Estimated by a model fitted to DFT

| Compound | Symmetry | Case | Functional | Result |
|---|---|---|---|---|
| TiN | Fm-3m | vanadium migration by the vacancy mechanism, rock-salt, on N's site, paired with a vacancy of N | estimated DFT (r2SCAN) | migration barrier 4.1 eV |
| monoclinic ordered Hf0.5Zr0.5O2 | Pc | complex formed by a substitutional Ga impurity at the Zr site and H at an interstitial site, ordered alloy | estimated hybrid DFT (HSE06) | binding energy (positive if they attract) (Ga_Zr(0) + H_i(+1) → Ga_Zr–H_i(+1)) 0.3 eV |